Surrogate-model predictions

formula, method, remark, interfacial work of separation [J/m2]
cubic BaMoO3(111)/hexagonal WS2(0001) stack, ML-estimated r2SCAN+rVV10, this method failed a lab check: work of separation, 2.1
tetragonal Sr2TiO4(001)/orthorhombic BaCu2Se2(100) stack, ML-estimated r2SCAN+rVV10, -, 1.1
CsCl-type YbPd(110)/cubic Li2S(110) stack, ML-estimated r2SCAN+rVV10, this method failed a lab check: work of separation, 0.9
layered LiNbO2(0001)/orthorhombic Ca2Si(100) stack, ML-estimated r2SCAN+rVV10, -, 1.5
tetragonal Y2BiO2(001)/tetragonal Hf5Te4(110) stack, ML-estimated r2SCAN+rVV10, -, 1.5
cubic ZrRh3(111)/cubic ScAl3(111) stack, ML-estimated r2SCAN+rVV10, -, 4.7
tetragonal MgH2(110)/cubic ScPtSb(110) stack, ML-estimated r2SCAN+rVV10, -, 1.2
Cu3Au-type PaIr3(110)/cubic LaS(100) stack, ML-estimated r2SCAN+rVV10, -, 2.6
monoclinic TaTe2(20-1)/L10 MnPt(101) stack, ML-estimated r2SCAN+rVV10, -, 1.2
cubic Co2MnGa(110)/trigonal IrGe4(10-11) stack, ML-estimated r2SCAN+rVV10, -, 2.7
L12 CuAu3(100)/cubic Si(110) stack, ML-estimated r2SCAN+rVV10, this method failed a lab check: work of separation, 2.7
orthorhombic Ag3PSe4(010)/triclinic Bi4O7(010) stack, ML-estimated r2SCAN+rVV10, -, 0.5
hexagonal HfB2(11-20)/fergusonite NdNbO4(010) stack, ML-estimated r2SCAN+rVV10, this method failed a lab check: work of separation, 1.8
P6/mmm BaAg5(11-21) on Fd-3m Bi2Ru2O7(100), ML-estimated r2SCAN+rVV10, -, 1.9
hexagonal Pd2Si(10-10)/hexagonal Mg(10-10) stack, ML-estimated r2SCAN+rVV10, -, 2.4
Pm-3m LaPd3(110) on Pnma YAlO3(100), ML-estimated r2SCAN+rVV10, this method failed a lab check: work of separation, 1.5